HfCu2HgGeTe9 (I-42m) by ML-r2SCAN+rVV10 => vibrational Helmholtz energy A$_{vib}$ at 298 K -61 meV per atom
GaMnSbO$_4$ (P2/m) by ML-r2SCAN+U => predicted lowest direct bandgap 1.82 eV
Rb2PbIn2O6 (C2/m), at 300 K by ML-r2SCAN => lattice thermal diffusivity 2.19 mm²/s
ordered Mg$_{0.5}$Hg$_{0.5}$Fe$_3$ (P31m) by ML-r2SCAN (remark: probably metallic, and in good metals electrons carry most of the heat) => amorphous limit of the lattice thermal conductivity 0.85 W/(m·K)
CuMgGe2O6 (C2/c) by ML-r2SCAN shifted to the HSE06 gap => Δn(589 nm) 0.078
Sc$_4$Ir$_2$Ge$_3$ (P-3m1) by ML-r2SCAN => ρλ 22.1 ×10⁻¹⁶ Ω m²
YAg(GeO$_3$)$_2$ (R-3) by ML-r2SCAN => vibrational Helmholtz energy A$_{vib}$ at 600 K -53 meV per atom
ScAgC$_6$Te$_2$ (P2$_1$/m) by ML-r2SCAN => lowest plasmon energy 8.2 eV